PbSi₂O₅ [P2₁/c, no. 14]; ML-DFT (r2SCAN) (remark: without LO-TO splitting); highest Γ-point phonon frequency: 1153 cm⁻¹
H₁₂C₁₂BrCl₃O₃ [P2₁, no. 4]; ML-r²SCAN+rVV10; bulk modulus B_0: 12 GPa
MoB on H-terminated diamond(111); ML-DFT (r2SCAN); interfacial energy: 1.9 J/m²
Fm-3m CoSi2(110) on Fm-3m Ag(100); ML-r²SCAN+rVV10 (remark: this method failed a lab check); ideal work of separation (W_sep): 2.3 J/m²